Neither calculated nor measured, every value below is a machine-learned model's estimate of what the named method would find. Some random noise has been added.

Our ML-predicted r2SCAN+rVV10 estimate of the film-substrate work of separation (including relaxation, with the impurity remaining on the surface where it is more stable) for the Ru(0001)/X1 oxyorthosilicate-type La2SiO5(-101) boundary decorated with 2.8e14 atoms/cm² of boron (remark: this method failed a lab check: a work of adhesion's change between two substrates) is 1.2 J m⁻².
Going by ML-predicted r2SCAN+rVV10, the work of separation after relaxation for the CoAl(110)/Co-terminated FeSi-type CoSi(111) boundary decorated with 1/3 ML of fluorine (remark: this method has passed no lab check, and failed one on pairs that react) should be 1.09 J m⁻².
Based on ML-predicted r2SCAN+rVV10, the relaxed separation energy per unit area for the Ag(111)/Fe2P-type Pd2Si(11-21) boundary decorated with 7.5 atoms of nitrogen per square nanometre (remark: this method has passed no lab check, and failed one on pairs that react) is estimated at about 1.11 J m⁻².
Evaluating the relaxed separation work (lower of the values for leaving the impurity on the film or on the substrate) for a layer of Mg(0001) on a substrate of ζ-Fe2N-type Mo2C(111) with boron at an areal density of 4.1 nm^-2 sandwiched between them (remark: not checked against measurements) with ML-predicted DFT-r2SCAN gives 2.7 J m⁻².
According to ML-predicted r2SCAN+rVV10, the relaxed film-substrate work of separation for Co(0001) bonded to TiO2-terminated cubic perovskite-type SrTiO3(001) with 0.27 ML of silicon in between (remark: this method failed a lab check: a work of adhesion's change between two substrates) equals about 1.37 J m⁻².
Going by ML-predicted r2SCAN+rVV10, the relaxed work of adhesion for Li(110) in contact with TaN-terminated ε-Fe2N-type Ta2N(-12-11) across an interface containing zirconium at a dose of 5.9e14 cm^-2 (remark: this method has passed no lab check, and failed one on pairs that react) should be 1.9 J m⁻².
With exchange and correlation described by ML-predicted r2SCAN+rVV10, the relaxed separation work for the Nb(110)/lithium niobate-type LiTaO3(10-10) stack with 0.94 ML of aluminum between the layers (remark: this method failed a lab check: a work of adhesion's change between two substrates) is about 1.5 J m⁻².
For the interfacial work of separation (both surfaces relaxed, impurity retained by the one that binds it more strongly) for Nb(110) on matlockite-type LaOCl(001) with chromium at a coverage of 0.89 ML trapped beneath the film (remark: not checked against measurements), the ML-predicted DFT-r2SCAN value is about 0.9 J m⁻².
The ML-predicted r2SCAN+rVV10 number for the work of separation (relaxed, with the impurity staying on whichever surface gives the lower energy) of the Pt3Sn(111)/litharge-type PbO(001) stack with 7.6 chlorine atoms per square nanometre between the layers (remark: this method failed a lab check: a work of adhesion's change between two substrates) is 0.6 J m⁻².
